| Compound | Symmetry | Theory | Direct optical absorption coefficient α at λ = 589 nm [per μm] |
|---|---|---|---|
| monoclinic Si12H12FeO6 | P2/m | ML-r2SCAN+rVV10 shifted to the HSE06 gap | 0.0 |
| triclinic Ba18H34ZnN4O14 | P-1 | ML-r2SCAN+rVV10 shifted to the HSE06 gap | 0.0 |
| orthorhombic Hg4Te3SeO16 | Pnn2 | ML-r2SCAN shifted to the HSE06 gap | 0.0 |
| orthorhombic palladium lithium iodide (PdLiI) | Ama2 | ML-r2SCAN+rVV10 shifted to the HSE06 gap | 16.9 |
| Mg7Zr3Ge7N18 | I-42d | ML-r2SCAN shifted to the HSE06 gap | 0.0 |
| triclinic thallium osmium platinum bromide (Tl4OsPtBr12) | P-1 | ML-r2SCAN+rVV10 shifted to the HSE06 gap | 8.9 |
| trigonal ordered Cs1.5Li0.5SeO3 | P-3m1 | ML-r2SCAN shifted to the HSE06 gap + SOC | 0.0 |
| Ba2TlAsO | P21/m | ML-r2SCAN+rVV10 shifted to the HSE06 gap | 18.8 |
| monoclinic C2H13B11RbNO | C2/m | ML-r2SCAN+rVV10 shifted to the HSE06 gap | 0.0 |
| triclinic AgI10N4H4S4Cl2 | P-1 | ML-r2SCAN+rVV10 shifted to the HSE06 gap | 9.3 |
| cubic Sr2NiGeO6 | Fm-3m | ML-r2SCAN+U shifted to the HSE06 gap | 25.6 |
| CaSnSbF | P4/nmm | ML-r2SCAN shifted to the HSE06 gap | 47.3 |